Surrogate-model predictions

At the surrogate r2SCAN level, W(C) diffusing via V(C) carrying total charge -2 in SiC [F-43m] (3C) shows a kinetic barrier to long-range diffusion of 4.69 eV.

According to ML-estimated r2SCAN, migration of interstitial arsenic in ZnSe [F-43m] (zinc-blende, charge +1) has a rate-limiting migration barrier of 0.64 eV.

At the ML-HSE06 level, diffusing H interstitials carrying total charge -1 in In2O3 [Ia-3] (bixbyite) shows a migration barrier of 1.42 eV.

According to surrogate r2SCAN, vacancy-assisted S on F sites (with V_F) carrying total charge 0 in CaF2 [Fm-3m] (fluorite-type) has a hopping barrier for long-range diffusion of 1.76 eV.